Estimates for ideal, clean interfaces

orthorhombic AuSn₄(010)/rhombohedral Ti₅Al₂C₃(0001) was studied in ML-r2SCAN+rVV10, where its work of separation (WoS) equals 3.39 J/m².
Within ML-r2SCAN+rVV10, NaCl-type ThGe(100)/orthorhombic BiInO₃(110) (remark: this method failed a lab check: work of separation) is found to have a work of separation (WoS) of 1.33 J/m².